Surrogate-model predictions for known or invented materials (not simulated directly)

Crystal & Symmetry & Method & Debye-averaged speed of sound [km s⁻¹] \\
\hline
Al2 Ge1 O6 Ra1 & C2/c, No. 15 & ML-r2SCAN & 2.73 \\